Output of a DFT surrogate for known or invented materials (not first-principles results):

LaScAgP (F-43m) was studied in ML-r2SCAN, where its magnetic moment per atom equals 0.054 Bohr magnetons per atom.

Within ML-r2SCAN, Cd₄Tb₆Sr₅K₄O₂₀ (No. 62) is found to have a calculated density of 6.32 g/cc.

Ba(C₆H₄O₂N)(NO₃) (No. 2) was studied in ML-r²SCAN+rVV10 shifted to the HSE06 gap, where its absorption threshold for vertical transitions at α = 1 μm⁻¹ equals 4.08 eV.

Within ML-r2SCAN, GaIn₆Se₅ (No. 12) is found to have an Im ε_inter at ħω = 0.5 eV of 35.4.

Within ML-r2SCAN, TiZnPd4Pt6Rh4 (R-3m) is found to have a reflectance dip wavelength of 462 nm.

LiMn3SnCl9 (R3) was studied in ML-r²SCAN+U+rVV10 shifted to the HSE06 gap, where its absorption coefficient at 589 nm from direct transitions equals 0.0 per μm.

Within ML-r2SCAN, Mg₂PbGeN₄ (No. 31) (absolute temperature 300 K) is found to have a Γ_4ph as a percentage of Γ_total for heat-carrying phonons of 2.75.

Within ML-r2SCAN, Al₃CuZr₃Si₂ (No. 189) is found to have a calculated density of 5.30 g/cc.